Estimates from a network trained on simulations for possibly hypothetical materials

Task: estimate the ML-r²SCAN with HSE06's shift result for a-Si–B–Ta–Ge–O (14.3 at.% Si, 7 at.% B, 7 at.% Ta, 5 at.% Ge and 66.7 at.% O) (remark: a learned potential made the glass; this method failed a lab check).
Answer: estimated Tauc optical gap 5.47 eV

Task: estimate the ML-r2SCAN result for a (010)-oriented BaDy$_{2}$O$_{4}$ surface (space group Cmcm) (remark: 4f levels left out).
Answer: IP 4.38 eV

Q: What does ML-r2SCAN give for a-Zr–La–Y–O–N (22.1 at.% Zr, 8.8 at.% La, 7.2 at.% Y, 49.6 at.% O and 12.4 at.% N) (remark: a learned potential made the glass)?
A: The low-frequency dielectric constant is 24.7.

Q: What does ML-r²SCAN+rVV10 give for the (10-13) surface of Rb3GaSb2 (space group P-6m2) (from the bulk band edges)?
A: The IP is 2.74 eV.

Q: What does ML-r2SCAN give for Li3Mn12Ni32As15 (space group R-3m)?
A: The formation energy from the elements is -0.32 eV/atom.

Task: estimate the ML-r²SCAN with HSE06 band edges result for a N interstitial in ordered Ba$_{0.75}$Sr$_{0.25}$O (space group Cmmm) (in the growth that favours it most) (remark: further charges may be stable).
Answer: midgap formation energy 2.40 eV

Task: estimate the ML-r²SCAN+U result for Sr7MgMnTi7O24 (space group R3m).
Answer: formation energy from the elements -3.33 eV/atom

Q: What does ML-r²SCAN+rVV10 with HSE06 band edges give for the Mo(110)/Li$_{2}$O(110) interface?
A: The n-type barrier height is 2.91 eV.

Q: What does ML-HSE06 give for a (010)-oriented C$_{9}$H$_{6}$FNO$_{3}$S surface (space group P$\bar{1}$) (from the bulk band edges)?
A: The IP is 6.39 eV.

Task: estimate the ML-PBEsol result for Cu3ZnGa2 (space group P4/mmm).
Answer: compression modulus 128 GPa

Task: estimate the ML-r²SCAN+rVV10 with HSE06 band edges result for Ru(0001) on KCl(001) (rock salt structure).
Answer: n-type barrier height 2.70 eV

Task: estimate the ML-HSE06 + spin-orbit coupling result for the junction between Al$_{0.75}$In$_{0.25}$As and Ga$_{0.375}$Al$_{0.625}$P, (001) orientation, at the in-plane lattice constant of GaAs (remark: this method failed a lab check).
Answer: barrier height for electrons going from In$_{0.25}$Al$_{0.75}$As to Al$_{0.625}$Ga$_{0.375}$P -0.33 eV

Task: estimate the ML-r2SCAN result for ZrCu$_{19}$Sn$_{17}$Rh (space group I4$_{1}$/amd).
Answer: estimated band-gap energy 0.00 eV

Task: estimate the ML-r2SCAN result for Ag$_{4}$TiTe$_{4}$ (space group P$\bar{3}$).
Answer: high-frequency dielectric constant 13.4

Q: What does ML-r2SCAN give for Sr6Bi2Se3 (space group C2/m)?
A: The electron band mass is 0.29 mₑ.

Q: What does ML-r²SCAN+rVV10 give for Cd(0001) on V2O5(001) (shcherbinaite structure) (remark: this method failed a lab check)?
A: The ideal work of separation is 0.73 J/m^2.

Q: What does ML-HSE06 give for a substitutional C impurity at the P site in BaGe$_{2}$P$_{2}$ (space group P4$_{2}$mc) (remark: further charges may be stable)?
A: The charge-state transition level (0/-) referenced to the VBM is 0.26 eV.

Task: estimate the ML-r2SCAN result for ScTi$_{16}$V$_{20}$Fe$_{3}$ (space group R$\bar{3}$).
Answer: ρ(300 K) 161 micro-ohm cm

Task: estimate the ML-r²SCAN+rVV10 result for C12H12FN5O3 (space group P-1).
Answer: formation energy from the elements -0.24 eV/atom

Task: estimate the ML-r²SCAN+rVV10 result for Cs4Ga2Se5 (space group P-1).
Answer: electron band mass 0.50 mₑ

Task: estimate the ML-r2SCAN result for a-Zr–Ti–O (18.3 at.% Zr, 15 at.% Ti and 66.7 at.% O) (remark: a learned potential made the glass).
Answer: low-frequency dielectric constant 26.3

Task: estimate the ML-r2SCAN result for BaSc2Te4 (space group Cmcm).
Answer: r2SCAN-calculated ε$_{inf}$ 9.7

Task: estimate the ML model of a dielectric-dependent hybrid + spin-orbit coupling result for the junction between Ba$_{0.5}$Pb$_{0.5}$Hf$_{0.5}$Sn$_{0.5}$O$_{3}$ and Sr$_{0.5}$Ba$_{0.5}$ZrO$_{3}$, (001) orientation, at the in-plane lattice constant of Ca$_{0.5}$Pb$_{0.5}$HfO$_{3}$ (remark: this method failed a lab check).
Answer: barrier height for holes going from Ba$_{0.5}$Pb$_{0.5}$Hf$_{0.5}$Sn$_{0.5}$O$_{3}$ to Ba$_{0.5}$Sr$_{0.5}$ZrO$_{3}$ 0.71 eV

Task: estimate the ML-HSE06 result for K$_{4}$Ba$_{2}$ZrGeTeO$_{10}$ (space group R3m).
Answer: estimated band-gap energy 3.56 eV

Q: What does ML-r²SCAN+rVV10 with HSE06 band edges give for cubic CsBr(100) grown on cubic Ge(110)?
A: The barrier height for holes going from CsBr to Ge is -3.08 eV.

Task: estimate the ML-r2SCAN result for a (100)-oriented PtAu$_{4}$ surface (space group Ccce).
Answer: workfunction 5.26 eV

Q: What does ML-r²SCAN+rVV10 give for C4H8AgNO4S2 (space group P21/c)?
A: The effective mass (holes) is 4.0 mₑ.

Task: estimate the ML-r²SCAN on a learned potential's paths result for P vacancy migration in ZnP (space group P$\bar{6}$2m) (path: the easiest).
Answer: migration barrier 0.99 eV

Q: What does ML-r²SCAN+U give for La$_{2}$V$_{3}$ZnNiO$_{12}$ (space group C2/c) (remark: without LO-TO splitting)?
A: The highest Γ-point phonon frequency is 882 cm⁻¹.

Task: estimate the ML-r²SCAN+rVV10 with HSE06 band edges result for R-3m YOF(01-12) on P-3m1 ZrSe2(0001), fit 2.
Answer: barrier height for holes going from YOF to ZrSe$_{2}$ -1.63 eV

Q: What does ML-r²SCAN+rVV10 give for RbPb$_{2}$LaSe$_{4}$ (space group P2/m)?
A: The effective mass (holes) is 0.53 mₑ.

Task: estimate the ML-r²SCAN with HSE06 band edges result for a substitutional Zn impurity at the Si site in Cu$_{2}$MgSiSe$_{2}$S$_{2}$ (space group Fmm2) (remark: further charges may be stable).
Answer: charge-state transition level (+/0) referenced to the VBM 0.12 eV